Al₂MgCa (Cmcm) was studied in ML-r2SCAN, where its elastic constant (C66) equals 34 GPa.
Within ML-r2SCAN, IrFe₄Zr₅ (P4/mmm) is found to have a lowest plasma frequency of 2.8 eV.
Within ML-HSE06, Ni2MoWO8 (P42/m) is found to have a reflectance below the gap of 0.13.
Ga₃Zn₂La₃Si₃O₁₇ (P2₁/m) was studied in ML-r²SCAN shifted to the HSE06 gap, where its refractive index at long wavelengths equals 1.8.